Estimated by a model fitted to DFT

- cubic indium(III) oxide, nearest-neighbor Ta_In–Si_In pair: ML-estimated hybrid DFT (HSE06) E_bind for Fermi level at the host's own trapped hole's level (positive if bound) -0.09 eV
- α-quartz germania, nearest-neighbor Fe_Ge–C_O pair: estimated hybrid DFT (HSE06) E_bind for Fermi energy at the conduction band edge (positive if bound) -0.98 eV
- monoclinic ZrO2 in P21/c, P on Zr's site next to Sn on Zr's site: ML-estimated hybrid DFT (HSE06) E_bind for neutral pair from neutral constituents (positive if bound) 0.43 eV
- β-gallium(III) oxide in C2/m, nearest-neighbor Zr_Ga–Ag_Ga pair: surrogate hybrid DFT (HSE06) E_bind for Fermi energy at the conduction band edge (positive if bound) 0.98 eV
- HfZrO4 in Pc, C on O's site next to S on O's site, an ordered alloy: surrogate hybrid DFT (HSE06) E_bind for neutral pair from neutral constituents (positive if bound) 1.56 eV
- θ-aluminum oxide in C2/m, nearest-neighbor Sn_Al–N_O pair: ML-estimated hybrid DFT (HSE06) E_bind for N_O[−1] + Sn_Al[+1] → (N_O-Sn_Al)[0] (positive if bound) 1.41 eV
- diamond-cubic Ge in Fd-3m, Cl on Ge's site next to interstitial K: estimated hybrid DFT (HSE06) E_bind for Cl_Ge[+1] + K_i[+1] → (Cl_Ge-K_i)[+2] (positive if bound) 0.47 eV
- alpha-quartz SiO2 in P3221, Ge on Si's site next to P on Si's site: ML-hybrid DFT (HSE06) E_bind for Fermi energy at the conduction band edge (positive if bound) 0.53 eV
- cubic zinc(II) selenide, nearest-neighbor Zn_i–Y_Zn pair: ML-hybrid DFT (HSE06) E_bind for Y_Zn[+1] + Zn_i[0] → (Y_Zn-Zn_i)[+1] (positive if bound) 0.34 eV
- orthorhombic hafnia (HfO2) in Pca21, nearest-neighbor S_O–Mg_Hf pair: ML-predicted hybrid DFT (HSE06) E_bind for neutral pair from neutral constituents (positive if bound) 3.5 eV
- sinoite (disilicon dinitride oxide), nearest-neighbor Cu_i–La_Si pair: surrogate hybrid DFT (HSE06) E_bind for Fermi energy at mid-gap (positive if bound) 1.35 eV
- zircon (ZrSiO4), nearest-neighbor Na_i–W_Zr pair: ML-estimated hybrid DFT (HSE06) E_bind for Fermi energy at the valence band edge (positive if bound) -0.49 eV